Approximate values: calculated results with some random noise added.

The approximate r²SCAN functional places the binding energy between a solute atom and a vacancy (positive if favourable) for Va_{Ag}-mediated Mg_{Ag} diffusion in silver at 0.00 eV.
For In migration by the vacancy mechanism in Ag (Fm-3m, fcc, on Ag's site, paired with a vacancy of Ag), we find the approximate r²SCAN binding energy between a solute atom and a vacancy (positive if favourable) to be about 0.07 eV.
Entry for Va_{Rh}-mediated Au_{Rh} diffusion in rhodium: approximate r²SCAN binding energy between a solute atom and a vacancy (positive if favourable) = 0.3 eV.
In approximate r²SCAN, the binding energy between a solute atom and a vacancy (positive if favourable) associated with Va_{Mo}-mediated Ag_{Mo} diffusion in molybdenum is about 0.51 eV.
As for Ru migration by the vacancy mechanism in Rh (Fm-3m, fcc, on Rh's site, paired with a vacancy of Rh), the binding energy between a solute atom and a vacancy (positive if favourable) with approximate r²SCAN comes out at 0.01 eV.
Next is Ru migration by the vacancy mechanism in Ag (Fm-3m, fcc, on Ag's site, paired with a vacancy of Ag), where approximate r²SCAN puts the binding energy between a solute atom and a vacancy (positive if favourable) at about 0.01 eV.
Approximate r²SCAN binding energy between a solute atom and a vacancy (positive if favourable) for Va_{Nb}-mediated Co_{Nb} diffusion in niobium: 0.3 eV.
If you need the binding energy between a solute atom and a vacancy (positive if favourable) for Va_{Ag}-mediated In_{Ag} diffusion in silver, approximate r²SCAN gives 0.0 eV.
Density functional theory with approximate r²SCAN puts the binding energy between a solute atom and a vacancy (positive if favourable) for Ge migration by the vacancy mechanism in Ni (Fm-3m, fcc, on Ni's site, paired with a vacancy of Ni) at 0.29 eV.
The table lists the approximate r²SCAN binding energy between a solute atom and a vacancy (positive if favourable) for vacancy-mediated vanadium diffusion on the niobium sublattice in niobium as about 0.2 eV.
In approximate r²SCAN, the binding energy between a solute atom and a vacancy (positive if favourable) associated with Va_{Ir}-mediated Zn_{Ir} diffusion in iridium is -0.05 eV.
As for Va_{Ag}-mediated Re_{Ag} diffusion in silver (remark: The lowest form has the vacancy as far from the guest as the definition allows, so they may repel, and be kept together only by the definition), the binding energy between a solute atom and a vacancy (positive if favourable) with approximate r²SCAN comes out at -0.05 eV.
Note that the approximate r²SCAN binding energy between a solute atom and a vacancy (positive if favourable) for Cu migration by the vacancy mechanism in Ag (Fm-3m, fcc, on Ag's site, paired with a vacancy of Ag) is about 0.0 eV.
We report the approximate r²SCAN binding energy between a solute atom and a vacancy (positive if favourable) for Va_{W}-mediated Ni_{W} diffusion in tungsten as about 0.3 eV.
The entry for Va_{Al}-mediated Si_{Al} diffusion in aluminum records the approximate r²SCAN binding energy between a solute atom and a vacancy (positive if favourable) as 0.0 eV.
Evaluating the binding energy between a solute atom and a vacancy (positive if favourable) for Va_{Ni}-mediated Sn_{Ni} diffusion in nickel with approximate r²SCAN gives 0.42 eV.
The binding energy between a solute atom and a vacancy (positive if favourable) obtained with approximate r²SCAN for vacancy-mediated vanadium diffusion on the aluminum sublattice in aluminum is about 0.1 eV.
